Values estimated by a neural network (not first-principles results)

Crystal & Functional & Remark & Mass density (ρ) [g/cm^3] \\
\hline
amorphous N70Al15Ti15 & ML-r²SCAN & a learned potential made the glass & 3.59 \\
amorphous HfO2-Y2O3-ZrO2-Sc2O3 (22.4 mol% ZrO2, 15.5 mol% Y2O3 and 8.7 mol% Sc2O3, balance HfO2) & ML-r2SCAN+rVV10 & a learned potential made the glass & 7.03 \\
amorphous Si0.56Mg0.44O0.93N0.42 & ML-r2SCAN+rVV10 & a learned potential made the glass & 2.84 \\
amorphous Si0.9Nb0.1O1.02N0.68 & ML-r2SCAN+rVV10 & a learned potential made the glass & 2.95 \\
amorphous Hf49Ti45Cu6 oxide & ML-r2SCAN+rVV10 & a learned potential made the glass & 6.95 \\
amorphous Zr0.92Hf0.08O1.41N0.4 & ML-r2SCAN+rVV10 & a learned potential made the glass & 5.91 \\
amorphous Se48Te27Sb25 & ML-r2SCAN+rVV10 & a learned potential made the glass & 5.34 \\
amorphous In2O3-ZnO-MgO (35.3 mol% ZnO and 17.6 mol% MgO, balance In2O3) & ML-r2SCAN+rVV10 & a learned potential made the glass & 6.30 \\
amorphous Y2O3/TiO2-doped Ta2O5 (18.4 mol% Y2O3 and 5.8 mol% TiO2) & ML-r2SCAN+rVV10 & a learned potential made the glass & 7.24 \\
amorphous HfO2-BaO-Bi2O3 (26.2 mol% BaO and 9.3 mol% Bi2O3, balance HfO2) & ML-r2SCAN+rVV10 & a learned potential made the glass & 8.01 \\
amorphous Se44S30As19W7 & ML-r2SCAN+rVV10 & a learned potential made the glass & 3.89 \\
amorphous B63Ga37 oxynitride with 83% N & ML-r2SCAN+rVV10 & a learned potential made the glass & 3.43 \\
amorphous Ta0.78Hf0.16Ge0.06O0.96N0.96 & ML-r2SCAN+rVV10 & a learned potential made the glass & 8.97 \\
amorphous Si68Mg22B10 oxynitride with 85% N & ML-r2SCAN+rVV10 & a learned potential made the glass & 2.90 \\
amorphous Mg53Te34Se13 & ML-r2SCAN+rVV10 & a learned potential made the glass & 4.01 \\
amorphous Co49Zr26Si14W11 & ML-r²SCAN & a learned potential made the glass & 8.89 \\